Estimates, from a fitted model

# ML-estimated thermal conductivity [W/m·K]; ML-estimated melting point [kelvins]
LiEuBi is 2.11 1352
ZrAl5P3 is 17.0 1521
LuHW2O8 is 2.71 1436
Zr2Os12Sb7 is 8.1 1944
Dy3Fe2Bi2SbO13 is 1.71 1643
Pd3SnSb7 is 9.9 901
HfNiSb is 11.0 1785
Rb3Bi2Cl9 is 0.375 848
AgGdO2 is 4.71 1987
Na0.15Ag0.85Cl is 0.368 674
orthorhombic Ta4GeTe4 (#55) is 1.52 1522
In4Eu9P10 is 1.75 1562
Ge0.93Sb0.07 is 7.7 803
ZrMnSe3 is 1.57 1459
Zn2InTlTe2Se2 is 0.84 1096
CuIn0.7Sr1.3S4 is 0.92 1166
OsSn3 is 10.1 1371
Sm0.8Y0.2S is 18.5 2304
Sr2OsS4 is 1.25 1475
Gd4Mo5SO20 is 2.27 1491
Y4Si3O12 is 4.83 2217
NiSSi is 8.5 1340
YbV2As2 is 4.56 1842
Ba0.4Zn0.6HfO3 is 2.72 2214
SrIn4Se7 is 0.70 1219
TmLa2ClO4 is 3.01 2179
PrBiSe2O is 1.40 1417
Zn0.6Mg0.4Se is 3.94 1527
trigonal Na2CeP2 (#164) is 3.06 1375
NdSbN2O is 3.76 1450